Estimated by a model fitted to DFT

We ran surrogate hybrid DFT (HSE06) on substitutional Zr on the Hf site next to substitutional Fe on the Hf site (Zr<sub>Hf</sub>–Fe<sub>Hf</sub>) in monoclinic HfO<sub>2</sub> (P2<sub>1</sub>/c) and found that its association energy (isolated defects minus complex) for Fe<sub>Hf</sub><sup>•</sup> + Zr<sub>Hf</sub><sup>×</sup> ⇌ (Fe<sub>Hf</sub>-Zr<sub>Hf</sub>)<sup>•</sup> is 0 eV. When Bi on Si's site next to interstitial Be in zinc-blende SiGe (F-43m) (an ordered alloy) is calculated with ML-predicted hybrid DFT (HSE06), the association energy (isolated defects minus complex) for p-type limit, E<sub>F</sub> = E<sub>v</sub> is -0.4 eV.